None of the values below was calculated or measured; each is a machine-learned estimate of what the named method would yield. Some random noise has been added.

We report the estimated HSE06 binding energy for neutral pair from neutral constituents (> 0 is attractive) for C on O's site next to Se on O's site in rutile GeO2 (P42/mnm) as about 1.15 eV.
The estimated r2SCAN functional places the interface segregation energy (lowest-energy interface site minus semiconductor bulk site) for one niobium atom in an interstitial position located at the Si(001)/PtGe2 (CaCl2 type) boundary (remark: an idealized interface) at -2.19 eV.
Evaluating the segregation energy per dopant atom for a single lithium interstitial at the interface that Si(001) forms with ZrNi2Si2 (relaxed from COD 1530965) (remark: an idealized interface) with estimated r2SCAN gives -0.5 eV.
Based on estimated r2SCAN, the minimum segregation energy (interface minus semiconductor interior, at the most favourable site) for an interface between Ca (fcc) and Ge(001) containing the hydrogen interstitial (remark: an idealized interface) is estimated at -1.15 eV.
For the binding energy of the complex for neutral defects (positive if bound) of a defect pair of substitutional molybdenum and a silver interstitial defect in diamond cubic elemental silicon, estimated HSE06 yields about 3.23 eV.
The estimated r2SCAN value of the segregation energy per atom (most stable interface position minus a position inside the semiconductor) for interstitial boron placed at the Mo3Ge-on-Ge(110) interface (remark: an idealized interface) is -3.02 eV.
Estimated HSE06 | a vacancy of Ti next to Sn on Ti's site in rutile TiO2 (P42/mnm) | binding energy (positive if they attract) (between neutral defects) | 0.12 eV
Within the estimated HSE06 approximation, the full dissociation energy (cost of separating the cluster into a vacancy and individual dopants, all neutral) for a vacancy whose nearest neighbours include two Se and two Te in diamond-cubic Ge (Fd-3m) takes the value 8.8 eV.
Result for an overlayer of Ni(001) on zinc blende-type SiC(110) with 1/4 ML of magnesium at the buried interface (remark: not checked against measurements), estimated r2SCAN level, relaxed separation work (lower of the values for leaving the impurity on the film or on the substrate): 2.8 J/m².
